# A fitted model's guesses for real and hypothetical materials

Calculations on Pt3CoLa2 (#194) with ML-r²SCAN yield a ρλ product along the best axis of 24.6 ×10⁻¹⁶ Ω m².
With ML-r2SCAN+rVV10, we obtain for Pb(100) on a Bi2Al4O9(100) substrate a shortest film–substrate distance of 2.39 angstrom.